Approximate values from a learned model for known or invented materials (not calculations).

ML-r2SCAN with HSE06 band edges run on PdSn4 on SiGe(001) (remark: this method failed a lab check) finished: Schottky barrier Φn = 0.77 eV
ML-r²SCAN run on ZnHfSb2O6 (P1) finished: predicted bandgap = 3.13 eV
ML-r2SCAN+rVV10 run on amorphous Sb38In36Al26 oxide (remark: a learned potential made the glass) finished: energy of formation ΔEf = -2.04 eV per atom
ML-r²SCAN run on Na2ZnNb4O12 (P1) finished: electronic contribution to the dielectric constant = 4.96
ML-HSE06 run on CaMn2Sb3Te3As (C2/m), Te vacancy defect (VTe) (remark: further charges may be stable) finished: E(0/-1) - E_VBM = 0.64 eV
ML-r²SCAN run on Sm2O3 (I4/mmm), (103) surface (remark: 4f levels left out) finished: ionization potential = 5.25 eV
ML-r2SCAN+rVV10 with HSE06 band edges run on hexagonal SrPd5(10-10)/monoclinic BiS2(110) Schottky contact (remark: this method failed a lab check) finished: Schottky barrier Φn = 0.43 eV
ML-r²SCAN run on Ag (Fm-3m), dilute W solute finished: ΔH_sol (elemental solute reference) = 3.40 eV
ML-RPBE run on (01-12)-oriented Sr3YFeO6 surface (R-3c) finished: RPBE-calculated adsorption energy E_ads for CO = -0.58 eV
ML-r2SCAN with HSE06 band edges run on majindeite (Mg2Mo3O8), substitutional Nb on the Mo site (NbMo) (remark: further charges may be stable) finished: E(+1/0) - E_VBM = 0.93 eV
ML-r2SCAN with HSE06 band edges run on Zn2SiO4-II, substitutional P on the Si site (PSi), in the growth that favours it most (remark: further charges may be stable) finished: defect formation energy E^f for a mid-gap Fermi level = -1.02 eV
ML-r2SCAN+rVV10 run on LiPbTlBr6 (P-31c) finished: predicted bandgap = 1.33 eV
ML-r²SCAN run on (121)-oriented RbNbTeBr4 surface (P4/n) finished: surface energy σ = 0.10 J/m2
ML-DD-RSH-CAM run on Na2PtSe2 (Cmc21), As on Se's site (remark: further charges may be stable) finished: E(0/-1) - E_VBM = 1.39 eV
ML-r2SCAN+rVV10 run on P42/mnm RuO2(100) on Cmmm Ta5B6(111) (remark: this method failed a lab check) finished: ideal work of separation (W_sep) = 3.86 J/m2
an ML model of a learned potential run on amorphous Si63Ta37 oxynitride with 31% N finished: mass density = 4.56 g cm⁻³